Machine-learning estimates for real and hypothetical materials.

| Crystal | Space group | Functional | Incompressibility [GPa] |
|---|---|---|---|
| Th₃GaMo₃N₇ | #65 | ML-r2SCAN+rVV10 | 230 |
| CuAuTe₂Se₂ | #13 | ML-r2SCAN meta-GGA | 37.3 |
| MnAu₈In₂ | #71 | ML-r2SCAN meta-GGA | 119 |
| Na3SiB3O8 | P-4 | ML-r2SCAN meta-GGA | 123 |
| La₃ScSb₂ | #71 | ML-r2SCAN+rVV10 | 57 |
| ZrCu₈In₃ | #160 | ML-r2SCAN meta-GGA | 129 |
| Ca₃BaFe₂(CO₃)₆ | #2 | ML-r2SCAN+U | 80 |
| MnSbO3 | Pnma | ML-r2SCAN+rVV10 | 123 |
| LiAgSb₂Se₄ | #11 | ML-r2SCAN meta-GGA | 32.8 |
| Ba₃Ni₆Pt₂O₁₅ | #187 | ML-r2SCAN meta-GGA | 122 |
| Mg₄Sc₂Ni₃Se₁₀ | #139 | ML-r2SCAN meta-GGA | 71 |
| Rb₃Ce₂PuSe₆ | #12 | ML-r2SCAN+rVV10 | 35.2 |
| Lu₂NiO₅ | #55 | ML-r2SCAN+U | 177 |
| LaY2Co6 | P6/mmm | ML-r2SCAN meta-GGA | 97 |
| NbCrP | #189 | ML-r2SCAN meta-GGA | 190 |
| Nb₃Ir₆Si₂ | #229 | ML-r2SCAN meta-GGA | 289 |